Machine-learning estimates, not calculations

{"formula": "monoclinic Ga2O3", "case": "(La_Ga–C_O) defect complex", "xc": "ML-DFT-HSE06", "remark": "shallow levels aren't counted", "charge-state transition level (0/+) referenced to the VBM [eV]": 2.87}